{"formula": "AgAl₂F₇(010) surface", "sg": "Pnma", "xc": "ML-r2SCAN", "ionization potential [eV]": 7.18}
{"formula": "Ga₅LaScZn", "sg": "C2/m", "xc": "ML-r2SCAN", "ωp [eV]": 3.88}
{"formula": "Ag (100)/ML ZrS₂", "xc": "ML-r2SCAN+rVV10 with HSE06 band edges", "remark": "this method failed a lab check", "n-type Schottky barrier height [eV]": 0.31}
{"formula": "NaO₇P₂Y", "sg": "P2₁/m", "case": "neutral missing O atom, O-rich", "xc": "ML-r2SCAN", "formation energy E_f [eV]": 4.58}